Crystal  Symmetry  Method  Total magnetic moment per atom [Bohr magnetons per atom]
rhodium ditelluride (RhTe₂)  P-3m1, trigonal  ML-r²SCAN+D4  0.000
Sr3Ca4Mg  P4/mmm  ML-r2SCAN meta-GGA  0.007
As₁₆Sb₁₅Te  I-43m, cubic  ML-r2SCAN meta-GGA  0.000
CuCo₆Fe₂Hf₃  P-3m1, trigonal  ML-r2SCAN meta-GGA  0.941
IrYbSi  Pnma, orthorhombic  ML-r2SCAN meta-GGA  0.000
V₂AlFeO₈  P-1, triclinic  ML-r²SCAN+U  0.000
Mn₃CrSc₂  P6₃/mmc, hexagonal  ML-r2SCAN meta-GGA  0.003
Ti₂Sc₂Ge₂C  I4/mmm, tetragonal  ML-r2SCAN meta-GGA  0.085